| Crystal | Symmetry | Functional | Drude plasma energy ħΩ_p [eV] |
|---|---|---|---|
| La12AlSi5 | Immm | ML-DFT-r2SCAN | 1.47 |